None of the values below was calculated or measured; each is a machine-learned estimate of what the named method would yield. Some random noise has been added.

In the ML-estimated HSE06 description of the nearest-neighbour configuration of a single Au interstitial and interstitial Au in GeO2 (P3121), the neutral-pair binding energy (positive when the pair is more stable than its separate neutral parts) is about 0.8 eV.
Checked the ML-estimated HSE06 pair binding energy (neutral charge states, negative if unbound) for Pd at an interstitial site in the first coordination shell of the Hf-on-Zr substitution in zircon, ZrSiO4 and got 1.0 eV.
The ML-estimated HSE06 pair binding energy (energy of the isolated neutral defects minus that of the neutral pair) for the La-on-Ge substitution and an interstitial S atom on neighbouring sites in Ge is 1.9 eV.
The ML-estimated r2SCAN number for the minimum segregation energy (interface minus semiconductor interior, at the most favourable site) of the TaCr2/Si(111) heterointerface hosting Sn occupying one Si site (remark: an idealized interface) is 0.06 eV.
At the ML-estimated r2SCAN level, the interface segregation energy (referenced to the dopant inside the semiconductor, negative if the best interface site attracts it) for substitutional Ga on the Si site placed at the LaGe-on-SiGe(110) interface (remark: an idealized interface) is -0.8 eV.
The ML-estimated r2SCAN number for the interfacial work of separation (both surfaces relaxed, impurity retained by the one that binds it more strongly) of Rh(111) in contact with X1 oxyorthosilicate-type La2SiO5(100) across an interface containing an amount of N equivalent to 0.35 ML (remark: not checked against measurements) is 0.45 J/m2.
The ML-estimated HSE06 functional places the binding energy (drop in energy from two distant neutral defects to one neutral pair) for the nearest-neighbour pair of one Pt atom in place of a host Ge atom and substitutional Au on the Ge site in SiGe, ordered as zinc blende (the real alloy is random) at 0.5 eV.
The ML-estimated r2SCAN functional places the best-site segregation energy (interface minus semiconductor interior) for a single Mo interstitial at the junction of K and Si(001) (remark: an idealized interface) at about -0.6 eV.
If ML-estimated r2SCAN is used for B at a site normally held by Si at the buried interface of Mo (bcc)-covered SiGe(001) (remark: an idealized interface), the resulting dopant segregation energy is -1.5 eV.
System: an interstitial Al atom and the Pd_i defect side by side in GaAs; functional: ML-estimated HSE06; binding energy (drop in energy from two distant neutral defects to one neutral pair): 1.0 eV.
